Predictions of a model fitted to DFT for known or invented materials (not first-principles results).

formula; space group; method; remark; predicted Eg^dir [eV]
HfV₁₁O₃₀; Pm; ML-r2SCAN+U; -; 0.83
K₆Y₃Er₂ScSe₄S₈; P2/m; ML-r2SCAN+rVV10; 4f levels left out; 2.25
SmSc₃Nb₄N₈O₄; Fdd2; ML-r²SCAN; 4f levels left out; 1.44
Sr₃GeSe₃S; R3m; ML-GW (G0W0@r2SCAN); -; 2.43
GeTeS₃; C2/c; ML-r2SCAN+rVV10; -; 1.21
HgGeF₄; C2; ML-HSE; -; 3.62
LiGeF3; R3m; ML-GW (G0W0@r2SCAN); -; 7.89
ordered K₀.₅Li₀.₅O; P6₃/mmc; ML-r2SCANh; -; 3.54
Ba₆Se₅Te; C2/m; ML-HSE; -; 2.85
Cu₂Mn₃V(YO₄)₆; P1; ML-HSE; -; 2.10
Sc2(SO4)3; P21/c; ML-r²SCAN; -; 5.05
Nb₂Ir₂InGe; Pm; ML-r²SCAN; -; 0.57
NaCoSe₂; Fddd; ML-r²SCAN; -; 0.63
Ni₂TiPbO₆; Fm3̄m; ML-GW (G0W0@r2SCAN); -; 1.67
Rb₄Sc₂Sn₂TeO₆; Pbam; ML-HSE; -; 2.76
Ca₂Ti₂Tl₁₂Ni₃Te₃O₂₄; P1̄; ML-r2SCAN+U; -; 1.71
InCrNbO6; P42nm; ML-r2SCAN+U; -; 0.50
SbMnRuO₆; Cmcm; ML-HSE; -; 1.51
K₂HgSe₂; Ibam; ML-HSE; -; 2.26
CaMg3CuO5; P21/m; ML-r2SCAN+U; -; 1.81
K₂TiBr₅Cl; I4mm; ML-r2SCAN+rVV10; -; 1.70
SbCaVO₅; P2₁/c; ML-r²SCAN; -; 3.03
Rb₂NbI₂Cl₄; I4/mmm; ML-HSE; -; 1.39
Mg5Zn7As8; Pm; ML-r2SCAN+rVV10; -; 0.59